Rough figures, taken from calculations and perturbed at random

bixbyite In2O3 (space group Ia-3), C on O's site next to Si on In's site | approximate HSE06 (remark: C_O–Si_In(+4) has rearranged away from the named sites; C_O–Si_In(+3) has rearranged away from the named sites) | trap depth Ec − Et (4+/3+) 0.65 eV
h-BN (space group P63/mmc), Be on B's site next to N on B's site | approximate HSE06 | trap depth Ec − Et (0/-) 1.87 eV
monoclinic ZrO2 (space group No. 14), complex of Ge at the Zr position and a vacant Zr site | approximate HSE06 (remark: Ge_Zr–v_Zr(-4) may not be converged; Ge_Zr–v_Zr(-6) may not be converged) | trap depth Ec − Et (4-/6-) 0.3 eV
cubic Y2O3, complex of Ca at the Y position and Ge at the Y position | approximate HSE06 | trap depth Ec − Et (2+/+) 5.62 eV
3C-SiC (space group F-43m), B on C's site next to B on Si's site | approximate HSE06 | trap depth Ec − Et (+/0) 2.44 eV
monoclinic HfO2 (space group P21/c), Ca on Hf's site next to interstitial Cu | approximate HSE06 | trap depth Ec − Et (0/-) 2.72 eV